Estimates from a network trained on simulations (not calculations).

We ran ML-r2SCAN on YScMnGe2 (space group I-4m2) and found that its Im ε_inter at ħω = 1 eV is 21.9. We ran ML-r2SCAN on La₁₅Pd₃Ru₅Pt₂ (space group Pba2) and found that its Im ε_inter at ħω = 1 eV is 35.5. When Zr₂VMnGe₂ (space group F222) is calculated with ML-r2SCAN, the Im ε_inter at ħω = 1 eV is 31.1. We ran ML-r2SCAN on SbIr2 (space group Fmmm) and found that its Im ε_inter at ħω = 1 eV is 30.7.